Estimated by a model fitted to DFT

Compound, Space group, Case, Theory, Remark, Result
diamond cubic Si, Fd-3m, "vanadium (V, which isn't a vacancy) on Si's site next to interstitial Li", estimated HSE, shallow levels aren't counted, (2+/1+) charge transition level above the VBM 0.16 eV
alpha-Al2O3, R-3c, Zn_Al substitutional defect and Ca substituting for Al on neighbouring sites, estimated HSE06, shallow levels aren't counted, energy of the +2/+1 transition above the valence band top 0.27 eV